Surrogate-model predictions

We ran estimated DFT-HSE06 on Nb on Hf's site next to Se on O's site in monoclinic HfO2 [P21/c] and found that its binding energy (positive if they attract) (between neutral defects) is 0.41 eV.
When a magnesium–oxygen defect pair (Mg(Ga)–O(i)) in gallium nitride (GaN) is calculated with ML-estimated DFT-HSE06, the binding energy (positive if they attract) (Fermi level at the valence band's top) is 1.3 eV.